Properties predicted by machine learning for materials that may not exist (not calculations).

[an ML model of a learned potential] melt-quenched amorphous SiYON (29.4 at.% Si, 6.5 at.% Y, 55.1 at.% O and 9 at.% N): mass density ρ_m = 2.88 g/cm3